Estimated by a model fitted to DFT

{"formula": "SrHg(111) [Pm-3m] on Pt(100) [Fm-3m]", "xc": "ML-r2SCAN+rVV10", "ideal work of separation (W_sep) [J/m²]": 3.12}